Estimates, from a fitted model

For each compound: ML-estimated direct gap [eV]; ML-estimated band gap energy [eV]; ML-estimated elastic modulus E [gigapascals]; ML-estimated Debye temperature [K]
VPb2S2ClO8: 2.9 2.7 54 270
Mn₃Na₄Se₅: 2.4 2.2 40 230
Ba2HgSe3: 2.0 2.0 50 180
cesium tetraiodoaluminate: 4.3 4.4 11 95
LaMoN3: 1.9 1.1 190 430
AlPO (space group Pnma, orthorhombic): 2.6 2.3 160 610
Co6Te3Br2O12 (space group P42/mbc): 3.0 2.9 72 300
indium sulfide bromide: 3.5 3.0 32 170
Ga₆S₇: 3.0 2.6 53 260
RhSnTa: 2.2 1.4 190 310
PdRb₂N₂: 1.9 1.3 38 200
LiBrO₃: 6.0 5.7 48 320
DyFeP3: 0.60 0.27 210 470
AlSr₂AsO₆: 4.6 4.3 280 630
ZnLiNdAs₂: 1.2 0.79 100 320
NaVS3: 1.6 1.3 29 240
BiFe2S4: 0.9 0.59 54 240
In₃H₁₈N₃Bi₂Br₉: 3.2 2.4 17 160
Ba₃Rb₂Si₂S₈: 4.0 4.0 38 210
Al₀.₄₁Ga₀.₅₉As: 2.0 1.9 110 350
MgSc2SnN4: 3.2 2.4 270 630
lanthanum sulfide bromide: 3.8 3.7 56 220
Cs₂AgBiBr₃.₆₃I₂.₃₇: 2.4 2.2 22 130
Al₄SiSe₃: 2.0 1.9 73 310